{"compound": "Sr2LaAlGe2O9(1 0 0) slab", "space_group": "C2/c", "system": "from the bulk band edges", "method": "ML-r2SCAN+U", "ionization energy [eV]": 6.50}
{"compound": "Ca2MoO4", "space_group": "Pbam", "system": "(010) surface, from the bulk band edges", "method": "ML-HSE", "ionization energy [eV]": 3.48}
{"compound": "KScCr2O8(10-12) slab", "space_group": "P-3m1", "system": "from the bulk band edges", "method": "ML-HSE", "ionization energy [eV]": 8.80}
{"compound": "CaS2O7", "space_group": "P-1", "system": "(101) surface, from the bulk band edges", "method": "ML-HSE", "ionization energy [eV]": 9.67}
{"compound": "KCoNp2S4(1 3 0) slab", "space_group": "Cmcm", "system": "from the bulk band edges", "method": "ML-r²SCAN", "ionization energy [eV]": 3.60}
{"compound": "Ra2CuO3(1 0 1) slab", "space_group": "Immm", "system": "from the bulk band edges", "method": "ML-HSE", "ionization energy [eV]": 2.76}
{"compound": "Ca2SnTe3(0001) slab", "space_group": "P-3m1", "system": "from the bulk band edges", "method": "ML-r2SCAN+rVV10", "ionization energy [eV]": 4.42}
{"compound": "TiO(SeO4)", "space_group": "Pnma", "system": "(1 0 1) slab, from the bulk band edges", "method": "ML-r²SCAN", "ionization energy [eV]": 8.96}
{"compound": "Na2V3O7(11-22) slab", "space_group": "P-3", "system": "from the bulk band edges", "method": "ML-r2SCAN+U", "ionization energy [eV]": 5.14}
{"compound": "Zn2SnS4(1 0 0) slab", "space_group": "Pnma", "system": "from the bulk band edges", "method": "ML-HSE", "ionization energy [eV]": 7.25}
{"compound": "Tl3NbO4", "space_group": "I-43m", "system": "(110) surface, from the bulk band edges", "method": "ML-HSE", "ionization energy [eV]": 5.67}
{"compound": "Sr3Sc4O9(0001) slab", "space_group": "R32", "system": "from the bulk band edges", "method": "ML-HSE", "ionization energy [eV]": 2.97}
{"compound": "PBr7N7ClO8F32(0 1 0) slab", "space_group": "P21/c", "system": "from the bulk band edges", "method": "ML-HSE", "ionization energy [eV]": 8.99}
{"compound": "C9H19NO7(1 0 0) slab", "space_group": "P1", "system": "from the bulk band edges", "method": "ML-HSE", "ionization energy [eV]": 6.86}
{"compound": "Na2MnO2(1 2 3) slab", "space_group": "Immm", "system": "from the bulk band edges", "method": "ML-r²SCAN", "ionization energy [eV]": 2.76}
{"compound": "C22H13ClN2(1 1 0) slab", "space_group": "P-1", "system": "from the bulk band edges", "method": "ML-r2SCAN+rVV10", "ionization energy [eV]": 5.27}
{"compound": "HfMgTi3N6(0001) slab", "space_group": "P3m1", "system": "from the bulk band edges", "method": "ML-r²SCAN", "ionization energy [eV]": 3.95}
{"compound": "TlTbTe2(10-14) slab", "space_group": "R-3m", "system": "from the bulk band edges", "method": "ML-r2SCAN+rVV10", "remark": "4f levels left out", "ionization energy [eV]": 3.99}
{"compound": "AgSn2(PO4)3", "space_group": "R-3c", "system": "(0001) surface, from the bulk band edges", "method": "ML-HSE", "ionization energy [eV]": 7.82}
{"compound": "Y2MgO4", "space_group": "Fd-3m", "system": "(110) surface, from the bulk band edges", "method": "ML-r²SCAN", "ionization energy [eV]": 5.24}
{"compound": "C7H8BBrO3(0 0 1) slab", "space_group": "P-1", "system": "from the bulk band edges", "method": "ML-HSE", "ionization energy [eV]": 6.28}
{"compound": "BaSiTeO6", "space_group": "P-31c", "system": "(0001) surface, from the bulk band edges", "method": "ML-r²SCAN", "ionization energy [eV]": 4.06}
{"compound": "GeF2(1 1 0) slab", "space_group": "P42/mnm", "system": "from the bulk band edges", "method": "ML-r2SCAN+U", "ionization energy [eV]": 6.53}
{"compound": "BaPrAlO4(1 0 0) slab", "space_group": "P212121", "system": "from the bulk band edges", "method": "ML-r²SCAN", "remark": "4f levels left out", "ionization energy [eV]": 4.87}